Surrogate-model predictions

[ML-estimated HSE06 hybrid DFT] theta-Al2O3, selenium substituting for oxygen paired with bromine substituting for oxygen (remark: shallow levels aren't counted): transition level (+/-) above E_v = 6.02 eV
[estimated HSE06 hybrid DFT] monoclinic ZrO2, lithium interstitial paired with hafnium substituting for zirconium: E_b (positive means attraction) for E_F at midgap = 0.01 eV